Estimated by a model fitted to DFT

Compound	Method	Remark	W_sep [J m-2]
P213 PtAl(100) on Fd-3m C(100)	ML-r2SCAN+rVV10	this method failed a lab check: work of separation	3.27
tetragonal Mo₅Ge₃ (100)/face-centered cubic Pt (111) interface	ML-r2SCAN+rVV10	-	3.65